Machine-learning estimates (not simulated directly)

compound; symmetry; case; theory; electron work function [eV]
Ta2Fe3Ga; R-3m; (01-15) surface; ML-DFT (r2SCAN); 4.28